ML estimates for possibly hypothetical materials

[ML-r²SCAN] crystalline NbMnN2 on amorphous HfO2 with 7 O/nm² between them (remark: a learned potential made the glass): unrelaxed work of separation = 3.88 J/m²
[ML-r²SCAN] amorphous HfO2 with a crystalline Nb3Mo overlayer, with 4.5 interfacial O atoms per nm² (remark: a learned potential made the glass): unrelaxed work of separation = 3.08 J/m²